crystal, symmetry, system, method, result
Be₇MgNa₂P₆, P1̄, absolute temperature 300 K, ML-r2SCAN+rVV10, monoisotopic lattice thermal conductivity 5.3 W/m·K
F₁₂Fe₂KLi₃Mo, C2/c, absolute temperature 300 K, ML-r2SCAN+U, monoisotopic lattice thermal conductivity 1.56 W/m·K
BaO₅PdSm₂, P4/mbm, absolute temperature 300 K, ML-DFT-r2SCAN, monoisotopic lattice thermal conductivity 3.18 W/m·K
AlCaHfN₃, P2₁, -, ML-DFT-r2SCAN, "isotope-pure κph at T = 300 K, averaged over directions (BTE, r2SCAN) 12.5 W/m·K"